Q: What does ML-r²SCAN+rVV10 with HSE06 band edges give for P63/mmc Ru(10-10) on Fm-3m MnSe(100) (remark: this method failed a lab check)?
A: The electron Schottky barrier is 1.25 eV.

Q: What does ML-r²SCAN+rVV10 with HSE06 band edges give for R-3c AlF3 (0001) covered by Pm-3m BaNbO3 (111), fit 4 (remark: this method failed a lab check)?
A: The electron Schottky barrier is 2.15 eV.

Task: estimate the ML-r²SCAN+rVV10 with HSE06 band edges result for I-42d CuGaSe2 (101) covered by P4/nmm ZrSiS (001) (remark: this method failed a lab check).
Answer: electron Schottky barrier 0.63 eV

Task: estimate the ML-r²SCAN+rVV10 with HSE06 band edges result for Fddd NiGa2 (001) covered by Pm-3m HoRh (111) (remark: this method failed a lab check; 4f levels left out).
Answer: electron Schottky barrier 0.73 eV